Rough figures, taken from calculations and perturbed at random

Compound, Space group, Case, Functional, Remark, Result
m-ZrO2, -, one Hf atom in place of a host Zr atom and Nb occupying one Zr site on neighbouring sites, approximate HSE06, -, thermodynamic +1/0 level above the valence band 3.72 eV
HfO2, Pca21, O_i interstitial beside Ti substituting for Hf, approximate HSE06, Ti_Hf–O_i(-6) may not be converged, ε(-4/-6) referenced to the valence band edge 5.69 eV
θ-Al2O3, C2/m, 1NN complex of the H_i defect with an interstitial H atom, approximate HSE06, -, +2/0 thermodynamic level (from VBM) 3.93 eV
α-Ge, -, Si_Ge-V_Ge pair, approximate HSE06, -, transition level above valence band (-1/-2) 0.25 eV
zinc-blende InP, F-43m, Be at a site normally held by In adjacent to C at a site normally held by P, approximate HSE06, Be_In–C_P(+3) has rearranged away from the named sites, ε(+3/-1) − E_V 0.44 eV
BN, F-43m, complex of substitutional beryllium on the boron sublattice and magnesium substituting for boron, approximate HSE06, -, transition level for 0/-1 relative to the VBM 0.74 eV
α-quartz SiO2, -, nearest-neighbour configuration of one Ga atom in place of a host Si atom and one S atom in place of a host O atom, approximate HSE06, -, energy of the 0/-1 transition above the valence band top 2.62 eV
diamond cubic Si, -, Zn at a Si site paired with a Si interstitial, approximate HSE06, Zn_Si–Si_i(+2) has rearranged away from the named sites; Zn_Si–Si_i(+1) has rearranged away from the named sites, ε(+2/+1) − E_V 0.74 eV
"Hf0.5Zr0.5O2 in hafnia's polar orthorhombic form, with Hf and Zr in alternate (001) planes", -, La_Zr-Mg_Hf complex, approximate HSE06, the host may rearrange around La_Zr–Mg_Hf(-1), transition level for -1/-3 relative to the VBM 1.69 eV
β-Si3N4, -, Zr on Si's site, approximate HSE06, -, E(0/-1) − E_VBM 4.44 eV
"crystalline InGaZnO4, with Ga and Zn ordered in rows", -, Li on Zn's site next to a vacancy of In, approximate HSE06, the host may rearrange around Li_Zn–v_In(-1); Li_Zn–v_In can rearrange into a lower defect, -1/-3 charge-state transition energy above the VBM 1.69 eV
wurtzite ZnO, P63mc, vacant Zn site paired with Li on the Zn sublattice at nearest-neighbour distance, approximate HSE06, Li_Zn–v_Zn(+1) can rearrange into a lower defect, +1/0 level relative to the VBM 0.43 eV
α-quartz GeO2, P3121, yttrium in place of one germanium atom beside fluorine substituting for oxygen, approximate HSE06, -, energy of the +1/0 transition above the valence band top 1.25 eV
rutile SnO2, P42/mnm, empty Sn lattice site directly beside interstitial H, approximate HSE06, the host may rearrange around v_Sn–H_i(0); v_Sn–H_i can rearrange into a lower defect, transition level above valence band (0/-2) 2.38 eV
wurtzite BeO, P63mc, F_O-V_O complex, approximate HSE06, -, +3/+1 level relative to the VBM 3.59 eV
cubic Y2O3, Ia-3, nearest-neighbour configuration of substitutional Zr on the Y site and the Zr_Y substitutional defect, approximate HSE06, -, transition level above valence band (-1/-2) 5.44 eV
zinc-blende GaAs, F-43m, Ga vacancy beside Sn on the Ga site, approximate HSE06, Sn_Ga–v_Ga can rearrange into a lower defect, -1/-2 ionization level above the VBM 0.65 eV
4H-SiC, P63mc, C on the Si sublattice as a nearest neighbour of the F_C substitutional defect, approximate HSE06, -, transition level above valence band (+1/0) 1.48 eV
"zircon, ZrSiO4", -, Al on the Si site, approximate HSE06, -, location of ε(+1/0) above the valence band edge -0.15 eV
wurtzite AlN, P63mc, vacant N site immediately neighbouring a single Al vacancy, approximate HSE06, at or just beyond a band edge in HSE06, (-2/-3) level measured from the valence band maximum 5.8 eV
rhombohedral LaAlO3, -, nitrogen at an oxygen site paired with a missing oxygen atom, approximate HSE06, -, transition level above valence band (+3/+2) 1.13 eV
bulk 2H-WSe2, -, nearest-neighbor pair of a W vacancy and an O_Se substitution, approximate HSE06, -, thermodynamic charge transition level (-2/-3) from the valence band 0.94 eV
anatase TiO2, -, Mg on Ti's site next to Nb on Ti's site, approximate HSE06, the host may rearrange around Mg_Ti–Nb_Ti(+2); the host may rearrange around Mg_Ti–Nb_Ti(+1), E(+2/+1) − E_VBM 0.63 eV
hexagonal La2O3, -, one Y atom in place of a host La atom and one O atom in an interstitial position on neighbouring sites, approximate HSE06, -, transition level above valence band (0/-2) 2.67 eV
wurtzite GaN, -, "extra, interstitial Ga atom beside Mn in place of one Ga atom", approximate HSE06, Mn_Ga–Ga_i(+2) has rearranged away from the named sites; Mn_Ga–Ga_i(+1) has rearranged away from the named sites, ε(+2/+1) referenced to the valence band edge 3 eV
cubic Sc2O3, Ia-3, nearest-neighbour pair of the O monovacancy and F at a site normally held by O, approximate HSE06, -, +2/+1 ionization level above the VBM 3.78 eV
β-Ga2O3, -, Li at a site normally held by Ga adjacent to the Li interstitial, approximate HSE06, -, (+1/0) level measured from the valence band maximum 1.01 eV
litharge-type SnO, -, complex of substitutional Y on the Sn sublattice and the O vacancy, approximate HSE06, Y_Sn–v_O(+3) has rearranged away from the named sites; Y_Sn–v_O(+1) has rearranged away from the named sites, location of ε(+3/+1) above the valence band edge -0.18 eV
Si2N2O, Cmc21, F_O-N_O pair, approximate HSE06, -, E(+1/0) − E_VBM 1.19 eV
bixbyite In2O3, -, substitutional Mo on the In site and the N-on-O substitution side by side, approximate HSE06, the host may rearrange around Mo_In–N_O(+4), +4/+2 level relative to the VBM 0.58 eV